# A fitted model's guesses for known or invented materials (not simulated directly)

ML-r²SCAN+U+rVV10 run on PuSrCl₄ [C2/c] (remark: without LO-TO splitting) finished: highest Γ-point phonon frequency = 226 1/cm
an ML model of the study of a defect (r²SCAN+rVV10, against HSE06's band edges) run on RuMg₂Cl₆ [C2/m], Hᵢ (remark: further charges may be stable) finished: E_form (mid-gap Fermi level, growth conditions favoring the defect) = 2.08 eV
ML-r²SCAN+rVV10 run on V₂Rb₃I₃O₄F₁₄ [P1̄] finished: hole effective mass mp* = 25.1 mₑ
ML-r²SCAN+rVV10 with HSE06 band edges run on rubidium hexachlorotellurate (100)/triclinic HZO(001) [baddeleyite (001)] junction, coincidence cell 2 finished: hole barrier from the film into the substrate = 0.53 eV
ML-r²SCAN+rVV10 run on glassy HfO₂-SiO₂-ZrO₂ (molar ratio 41:34:25) (remark: a learned potential made the glass) finished: mass density (ρ) = 5.93 g/cm3
ML-r²SCAN+rVV10 with HSE06 band edges run on Pm-3m YAg(110) on Fm-3m PbS(100) (remark: this method failed a lab check) finished: n-type Schottky barrier = -0.11 eV
ML-hybrid DFT (HSE06) run on dicalcium manganate [Pnma], F(O) (remark: further charges may be stable) finished: (0/1-) charge transition level above the VBM = 2.69 eV
ML-HSE06 + spin-orbit coupling run on germanium–SiGe (Ge content 50%) heterointerface, strained to Si₀.₁₅₆₂₅Ge₀.₈₄₃₇₅ (001) (remark: this method failed a lab check) finished: electron barrier from the first layer into the second layer = -0.32 eV
ML-r²SCAN+rVV10 with HSE06 band edges run on monolayer SnO on VSe2 (remark: this method failed a lab check) finished: n-type Schottky barrier = 2.77 eV
ML-r²SCAN+D3 run on glassy Ga₄₈Se₄₆Ge₆ (remark: a learned potential made the glass) finished: formation energy = -0.52 eV per atom
ML-hybrid DFT (HSE06) run on GdRbCs₂Br₆ [Fm3̄m] finished: predicted Eg = 5.44 eV
ML-r²SCAN on a learned potential's paths run on TiMgAc₃N₅ [Pmm2], migration of the actinium interstitial, ion charge: 3, path: the easiest finished: migration energy barrier = 1.01 eV